{"formula": "ZrMn2GeC", "sg": "Cmcm", "case": "(110) surface", "xc": "ML-DFT-r2SCAN", "work function [eV]": 3.5}
{"formula": "junction between Na0.5Ag0.5TaO3 and KTaO3, strained to CaHfO3 (001)", "xc": "an ML model of a dielectric-dependent hybrid with spin–orbit coupling", "remark": "this method failed a lab check", "hole barrier from the first layer into the second [eV]": 0.5}
{"formula": "FeNi5Ge3", "sg": "P63/mcm", "case": "(10-11) surface", "xc": "ML-DFT-r2SCAN", "work function [eV]": 4.7}
{"formula": "HoAg4Au", "sg": "F-43m", "xc": "ML-DFT-r2SCAN", "shear modulus [GPa]": 34}